Neural-network predictions for known or invented materials:

Calculations on Cu2Ho4Cs2Se7S (P-1) with ML-hybrid DFT (HSE06) yield an electronic permittivity of 5.84.

With ML-DFT (r2SCAN), we obtain for Hf2ZrO5Se (P21/c) an electronic permittivity of 5.89.

Calculations on LiSmS2 (I41/amd) with ML-DFT (r2SCAN) yield an electronic permittivity of 5.66.

With ML-DFT (r2SCAN), we obtain for FrCsK6Nb2O6F6 (P-1) an electronic permittivity by r2SCAN of 2.52.

With ML-r2SCAN+U+rVV10 and HSE06, we obtain for SrS2O6F2 (P-3) an electronic permittivity of 2.15.

Calculations on WO5As (Pnma) with ML-HSE06, on the structure from r2SCAN+U yield an electronic permittivity of 4.09.

With ML-DFT (r2SCAN), we obtain for WPr3O6Cl3 (P6_3/m) an electronic permittivity of 4.43.

Calculations on BaSm2PdO5 (Pnma) with ML-hybrid DFT (HSE06) yield an electronic permittivity of 4.72.